Estimated by a model fitted to DFT

[estimated r2SCAN+rVV10] Fm-3m Ir(110) on Fm-3m Rh(100): interfacial work of separation = 5.2 J m⁻²
[estimated r2SCAN+rVV10] trigonal PtS2(0001) with a B2 NdHg(111) overlayer (remark: this method failed a lab check: work of separation): interfacial work of separation = 2.1 J m⁻²
[estimated r2SCAN+rVV10] tetragonal TaRu(101) with a monoclinic TaSb2(10-1) overlayer: interfacial work of separation = 2.4 J m⁻²
[estimated r2SCAN+rVV10] cubic Lu2Ti2O7(110) with an α-Co2Si(001) overlayer (remark: this method failed a lab check: work of separation): interfacial work of separation = 1.6 J m⁻²
[estimated r2SCAN+rVV10] tetragonal HgCdTe2(001) [zincblende (100)] with an orthorhombic VB(010) overlayer (remark: this method failed a lab check: work of separation): interfacial work of separation = 2.3 J m⁻²
[estimated r2SCAN+rVV10] cubic Nb3Sn(111) with a monoclinic Hf2Te(100) overlayer: interfacial work of separation = 2.3 J m⁻²
[estimated r2SCAN+rVV10] tetragonal MgSiAs2(100) with a hexagonal MoC(10-10) overlayer (remark: this method failed a lab check: work of separation): interfacial work of separation = 2 J m⁻²
[estimated r2SCAN+rVV10] Fd-3m Ge(111) on P-31m SrSb2O6(10-11): interfacial work of separation = 1.5 J m⁻²
[estimated r2SCAN+rVV10] tetragonal AlGaAs2(112) [zincblende (110)] with a cubic Cu3NbSe4(110) overlayer: interfacial work of separation = 0.9 J m⁻²
[estimated r2SCAN+rVV10] tetragonal K2HgO2(110) with a cubic CdSe(110) overlayer: interfacial work of separation = 0.4 J m⁻²
[estimated r2SCAN+rVV10] Cmc21 K2S3(100) on C2/c LuNbO4(110): interfacial work of separation = 0.7 J m⁻²
[estimated r2SCAN+rVV10] P4/mbm Nb3B2(100) on Pnnm PtO2(110) (remark: this method failed a lab check: work of separation): interfacial work of separation = 5.4 J m⁻²